Properties predicted by machine learning for real and hypothetical materials (not first-principles results).

BaSr3La2F14 (space group C2/c) | ML-DFT (r2SCAN) | ΔE(VB1–VB2) 0.003 eV
AgAsO3 (space group Pnma) | ML-DFT (r2SCAN) | ΔE(VB1–VB2) 0.000 eV
Mg2HgZn2S5 (space group I-4m2) | ML-r2SCAN+rVV10 | ΔE(VB1–VB2) 0.003 eV
PbAtF (space group P4/nmm) | ML-r2SCAN+rVV10 | ΔE(VB1–VB2) 0.106 eV
SnPb2Se2S (space group Cmc2_1) | ML-r2SCAN+rVV10 | ΔE(VB1–VB2) 0.083 eV
AgZnCl3 (space group C2/c) | ML-r2SCAN+rVV10 | ΔE(VB1–VB2) 0.004 eV
FrAc2SbTe2 (space group P-3m1) | ML-DFT (r2SCAN) | ΔE(VB1–VB2) 0.001 eV
KRbTlF3 (space group Pm) | ML-DFT (r2SCAN) | ΔE(VB1–VB2) 1.044 eV
Na2HgSeBr2 (space group P3m1) | ML-r2SCAN+rVV10 | ΔE(VB1–VB2) 0.004 eV
BiZnVO5 (space group P2_1/c) | ML-DFT (r2SCAN) | ΔE(VB1–VB2) 0.001 eV
CeTh7O16 (space group Fm-3m) | ML-DFT (r2SCAN) | ΔE(VB1–VB2) 0.003 eV
C6H6IN (space group P2_1/c) | ML-r2SCAN+rVV10 | ΔE(VB1–VB2) 0.000 eV